A fitted model's guesses for possibly hypothetical materials (not simulated directly):

Formula  Functional  Ideal work of separation (unrelaxed) [J m-2]
monolayer MoSe2/Fe(110)  ML-r2SCAN+rVV10  1.38
monolayer MoSSe (Se side down)/Ta2Se  ML-r2SCAN+rVV10  0.34